None of the values below was calculated or measured; each is a machine-learned estimate of what the named method would yield. Some random noise has been added.

The predicted pairing energy for neutral pair from neutral constituents (energy cost of separating the pair) for the Au_{Ga}–V_{O} center in IGZO (P2/m, ordered alloy phase), using estimated HSE06, is 3.9 eV.
For a pair made of a substitutional gallium impurity at the tin site and an interstitial fluorine atom in tetragonal tin(II) oxide, we find the estimated HSE06 binding energy (positive if they attract) (between neutral defects) to be 2.4 eV.
Using estimated HSE06, we find that the neutral-pair binding energy for the nearest-neighbour pair of the fluorine-on-S substitution and substitutional silicon on the S site in 1L-WS2 is 1.6 eV.
Applied to the La_Ti-Pd_i complex in antiferrodistortive O3SrTi, estimated HSE06 gives the binding energy Eb (neutral pair from neutral constituents, positive if bound) as 3.7 eV.
The table lists the estimated HSE06 binding energy of the complex for neutral pair from neutral constituents (energy cost of separating the pair) for the vacancy-Au pair (V_C–Au_i) in 4H-carborundum as about 7.36 eV.
Note that the estimated HSE06 binding energy (positive if they attract) (between neutral defects) for a pair made of Ag on the B site and the B self-interstitial in cubic boron arsenide is about 1.7 eV.
Note on Be on Zn's site next to interstitial Sc in ZnTe (F-43m): binding energy (positive if they attract) (between neutral defects) with estimated HSE06 is 0.7 eV.
The estimated HSE06 data give the binding energy (positive if they attract) (between neutral defects) for vanadium at an interstitial site complexed with a Re-for-Ga substitution in InGaZnO4 (P2/m, ordered alloy) as 1.4 eV.
Property: E$_{bind}$ (neutral defects, > 0 is attractive); system: Li$_{\mathrm{i}}$-V$_{\mathrm{Sc}}$ in C-type Sc$_2$O$_3$; estimated HSE06 value: 5.64 eV.
Our estimated HSE06 estimate of the binding energy (positive if they attract) (between neutral defects) for interstitial C next to interstitial Ni in ZrSiO4 (I41/amd) is 4.1 eV.
Our estimated HSE06 estimate of the E_bind (energy released on pairing) for neutral defects for interstitial copper next to interstitial cobalt in C-type Sc2O3 is 1.1 eV.
Going by estimated HSE06, the pair binding energy (energy of the isolated neutral defects minus that of the neutral pair) for a single ruthenium adatom next to the iron adatom in 1L-MoS2 should be 3.08 eV.
